Estimated by a model fitted to DFT

ML-estimated HSE06 predicts that the Co_i–In_Ga center in wurtzite gallium mononitride (space group P63mc) has a binding energy (positive if they attract) (In_Ga(0) + Co_i(+1) → In_Ga–Co_i(+1)) of 0.05 eV.

surrogate HSE06 predicts that the W_Mo–Re_Mo center in 2H-moly disulfide (space group P63/mmc) has a binding energy (positive if they attract) (between neutral defects) of -0.17 eV.

ML-predicted HSE06 predicts that the Ti_Be–N_O center in wurtzite beryllium monoxide (remark: shallow levels aren't counted) has a transition level above valence band (+1/0) of 5.31 eV.

estimated HSE06 gives the Na_Ga–B_Ga center in zinc-blende gallium monoarsenide a binding energy (positive if they attract) (B_Ga(0) + Na_Ga(-2) → B_Ga–Na_Ga(-2)) of 0.21 eV.

surrogate HSE06 predicts that the H_i–Re_Zn center in wurtzite zinc monoxide (space group P63mc) (remark: shallow levels aren't counted) has a transition level below conduction band (+2/+1) of 0.11 eV.

ML-estimated HSE06 gives the Fe_i–Mg_Si center in beta-trisilicon tetranitride a binding energy (positive if they attract) (Mg_Si(0) + Fe_i(+2) → Mg_Si–Fe_i(+2)) of 2.71 eV.

estimated r²SCAN gives diffusion of interstitial Ar in aluminium arsenide (AlAs) (space group F-43m) (zinc-blende, neutral charge state) a migration barrier of 1.18 eV.

ML-HSE06 gives Li on Hf's site next to P on O's site in HfO2 (space group Pca21) a binding energy (positive if they attract) (Li_Hf(-3) + P_O(+5) → Li_Hf–P_O(+2)) of 4.97 eV.

ML-predicted HSE06 predicts that O on C's site next to Sc on Si's site in 4H-SiC (space group P63mc) (remark: shallow levels aren't counted) has a transition level above valence band (0/-1) of 2.76 eV.

ML-HSE06 gives the Li_i–P_O center in quartz (silicon(IV) oxide) (space group P3221) (remark: shallow levels aren't counted) a transition level above valence band (+1/0) of 2.83 eV.

ML-HSE06 predicts that diffusion of interstitial W in yttrium aluminium garnet (Y3Al5O12) (space group Ia-3d) (garnet, 6+ charge state) has a migration barrier of 1.98 eV.

ML-estimated HSE06 gives the O_i–N_Ge center in zinc-blende Si0.5Ge0.5 (compositionally ordered alloy) (remark: shallow levels aren't counted) a transition level above valence band (+1/0) of 0.33 eV.

estimated r²SCAN predicts that diffusion of Co-site C via Co vacancies in cobalt metal (Co) (space group P63/mmc) (hcp) has a migration barrier of 0.92 eV.

estimated r²SCAN predicts that Mg migration by the vacancy mechanism in ZnTe (space group F-43m) (zinc-blende, on Zn's site, paired with a vacancy of Zn, charge -2) has a migration barrier of 1.31 eV.

ML-predicted HSE06 predicts that Al on B's site next to Ta on B's site in h-BN (space group P63/mmc) has a binding energy (positive if they attract) (Al_B(0) + Ta_B(-2) → Al_B–Ta_B(-2)) of 1.25 eV.

surrogate HSE06 predicts that the Si_Se–Br_Se center in sphalerite zinc monoselenide has a binding energy (positive if they attract) (Br_Se(+1) + Si_Se(-1) → Br_Se–Si_Se(0)) of 0.52 eV.